Q: What does ML-r2SCAN give for Fe3La12Ru3Sc7 (I-4m2)?
A: The interband ε2 (5 eV) is 5.3.

Task: estimate the ML-r2SCAN result for Fe2Ga2In8LaNi4 (P1).
Answer: interband ε2 (5 eV) 7.7

Task: estimate the ML-r2SCAN result for Ir2ScZn2 (Ima2).
Answer: interband ε2 (5 eV) 10

Q: What does ML-r2SCAN give for Bi4C3Sc10 (I4/mmm)?
A: The interband ε2 (5 eV) is 10.

Q: What does ML-r2SCAN give for Ni2GaSn3 (C2221)?
A: The interband ε2 (5 eV) is 10.

Task: estimate the ML-r2SCAN result for Co4Cu3Ir2Sr3 (Fd-3m).
Answer: interband ε2 (5 eV) 5.2

Task: estimate the ML-r2SCAN result for MgNi2RuSc4 (R-3m).
Answer: interband ε2 (5 eV) 9

Q: What does ML-r2SCAN give for Cu2Pt5Y (I4/mmm)?
A: The interband ε2 (5 eV) is 7.2.